Machine-learning estimates for possibly hypothetical materials (not first-principles results):

ML-DFT (r2SCAN) run on orthorhombic silver tantalate (AgTaO3) [Pnma, orthorhombic], (013) surface plane finished: VBM depth below vacuum = 6.06 eV